Estimated by a model fitted to DFT

At the surrogate r²SCAN+rVV10 level, B2 LiTl(111) grown on B2 TbZn(100) shows an interface separation energy of 2.2 J m⁻².
According to surrogate r²SCAN+rVV10, orthorhombic PtSi(100) grown on TaN(10-10) (P-62m) has an interface separation energy of 3.5 J m⁻².
At the surrogate r²SCAN+rVV10 level, cubic Laves phase YRh2(111) grown on orthorhombic BaPd(010) shows an interface separation energy of 1.9 J m⁻².
According to surrogate r²SCAN+rVV10, hexagonal WC(10-10) grown on tetragonal Cs2HgO2(001) (remark: this method failed a lab check: work of separation) has an interface separation energy of 0.6 J m⁻².
According to surrogate r²SCAN+rVV10, β-Co(100) grown on cubic Rb2TeCl6(110) (remark: this method failed a lab check: work of separation) has an interface separation energy of 0.7 J m⁻².
According to surrogate r²SCAN+rVV10, Fm-3m Al(110) on I-42d CdGeAs2(100) (remark: this method failed a lab check: work of separation) has an interface separation energy of 1.1 J m⁻².
At the surrogate r²SCAN+rVV10 level, cubic TiC(100) grown on tetragonal GeO2(100) (remark: this method failed a lab check: work of separation) shows an interface separation energy of 0.5 J m⁻².
At the surrogate r²SCAN+rVV10 level, trigonal BaZnO2(0001) grown on cubic CdS(110) shows an interface separation energy of 0.8 J m⁻².
At the surrogate r²SCAN+rVV10 level, P213 CoSi(110) on Fm-3m Pd(111) shows an interface separation energy of 4.1 J m⁻².
According to surrogate r²SCAN+rVV10, orthorhombic Nb5B6(010) grown on A15 Nb3Au(100) has an interface separation energy of 4.7 J m⁻².
At the surrogate r²SCAN+rVV10 level, Im-3m Nb(111) on P-3m1 MgBe2N2(0001) (remark: this method failed a lab check: work of separation) shows an interface separation energy of 1.9 J m⁻².
At the surrogate r²SCAN+rVV10 level, tetragonal Cu2CdSnS4(001) grown on hexagonal CuAlO2(10-10) shows an interface separation energy of 0.4 J m⁻².
At the surrogate r²SCAN+rVV10 level, bct In(001) grown on trigonal SiTe2(01-11) shows an interface separation energy of 0.7 J m⁻².
According to surrogate r²SCAN+rVV10, L12 Ni3Si(111) grown on orthorhombic NdBO3(100) (remark: this method failed a lab check: work of separation) has an interface separation energy of 1.4 J m⁻².
According to surrogate r²SCAN+rVV10, cubic YbHg(111) grown on rhombohedral Ti8C5(01-12) has an interface separation energy of 2 J m⁻².
At the surrogate r²SCAN+rVV10 level, the interface between Sn(100) and PdCoO2(01−11) (remark: this method has passed no lab check, and failed one on pairs that react) shows a work of interfacial separation per unit area of 2 J m⁻².
At the surrogate r²SCAN+rVV10 level, SiC(110) (F-43m) grown on pyrite-type PtAs2(110) shows an interface separation energy of 3.2 J m⁻².
At the surrogate r²SCAN+rVV10 level, hexagonal YSi2(11-20) grown on rhombohedral RbDyS2(11-20) (remark: this method failed a lab check: work of separation) shows an interface separation energy of 0.8 J m⁻².
According to surrogate r²SCAN+rVV10, orthorhombic YGe(001) grown on α-BaCu2Se2(100) (remark: this method failed a lab check: work of separation) has an interface separation energy of 2.5 J m⁻².
According to surrogate r²SCAN+rVV10, orthorhombic Mo2C(111) grown on L12 TmIn3(110) has an interface separation energy of 3.1 J m⁻².
At the surrogate r²SCAN+rVV10 level, Fd-3m HfMo2(100) on P-3m1 Ac2O3(01-11) (remark: this method failed a lab check: work of separation) shows an interface separation energy of 1.8 J m⁻².
At the surrogate r²SCAN+rVV10 level, hexagonal LaGa2(10-12) grown on 3C-Ag(111) shows an interface separation energy of 1.7 J m⁻².
At the surrogate r²SCAN+rVV10 level, cubic Laves phase PrMg2(111) grown on CrB-type TaB(010) shows an interface separation energy of 3.4 J m⁻².
At the surrogate r²SCAN+rVV10 level, P63/mmc Ti(0001) on P-3m1 Pr2O3(0001) (remark: this method failed a lab check: work of separation) shows an interface separation energy of 2.4 J m⁻².
At the surrogate r²SCAN+rVV10 level, cubic LaCd(110) grown on fcc Cu(100) shows an interface separation energy of 2.4 J m⁻².
At the surrogate r²SCAN+rVV10 level, rhombohedral Y2C(0001) grown on AlB2-type ThNi2(10-10) shows an interface separation energy of 3.2 J m⁻².
According to surrogate r²SCAN+rVV10, P63/mmc Ti2InN(0001) on C2/m Nb6C5(11-1) has an interface separation energy of 4.2 J m⁻².
According to surrogate r²SCAN+rVV10, C11b TaNi2(001) grown on rhombohedral HgIn(10-14) has an interface separation energy of 2.9 J m⁻².
According to surrogate r²SCAN+rVV10, B2 HoHg(110) grown on 413 MAX phase AlTi4N3(0001) has an interface separation energy of 3.2 J m⁻².
At the surrogate r²SCAN+rVV10 level, Pm-3m ZrIr3(100) on Pnma Sb2Se3(100) (remark: this method failed a lab check: work of separation) shows an interface separation energy of 3.1 J m⁻².
At the surrogate r²SCAN+rVV10 level, P63/mmc Nb4AlC3(0001) on Pm-3m LaCd(100) shows an interface separation energy of 2.6 J m⁻².
At the surrogate r²SCAN+rVV10 level, Fm-3m La(110) on Pm-3n V3Si(110) shows an interface separation energy of 3.1 J m⁻².